ML-DFT-r2SCAN gives a neutral missing nickel atom in orthorhombic LaV<sub>5</sub>NiO<sub>12</sub> (space group Pmma, no. 51) (Ni-rich growth conditions) an E<sub>f</sub> of 1.3 eV.

ML-r2SCAN and r2SCAN+rVV10 gives orthorhombic SrThBr<sub>6</sub> (space group Pmma, no. 51) an ε<sub>s</sub> of 11.

ML-DFT-r2SCAN gives tetragonal Hf<sub>5</sub>MnRh<sub>4</sub> (space group P4/mmm, no. 123) a bulk elastic modulus of 186 GPa.

ML-r2SCAN+rVV10 gives the VSe<sub>2</sub>/ML MoTe<sub>2</sub> contact an unrelaxed work of adhesion of 0.3 J/m2.

ML-DFT-HSE06 gives orthorhombic Ba<sub>2</sub>Na<sub>2</sub>Hf<sub>2</sub>SnS<sub>9</sub> (space group P2<sub>1</sub>2<sub>1</sub>2<sub>1</sub>, no. 19) a predicted E<sub>gap</sub> of 2.3 eV.

ML-r2SCAN with HSE06 band edges gives substitutional magnesium on the copper site in tetragonal copper selenophosphate (space group I-42m, no. 121) (remark: further charges may be stable) a transition level ε(1+/0) measured from the VBM of 0.9 eV.

ML-HSE06+SOC gives In0.625Ga0.375As0.125P0.875/In0.25Al0.6875Ga0.0625As on InP(001) (remark: this method failed a lab check) a valence band lineup (In<sub>0.625</sub>Ga<sub>0.375</sub>As<sub>0.125</sub>P<sub>0.875</sub> measured from In<sub>0.25</sub>Al<sub>0.6875</sub>Ga<sub>0.0625</sub>As) of 0.0 eV.

ML-DFT-r2SCAN gives the tetragonal Ag<sub>2</sub>MgSiS<sub>4</sub> (001) surface (space group I-42m, no. 121) a γ<sub>surf</sub> of 0.4 J/m2.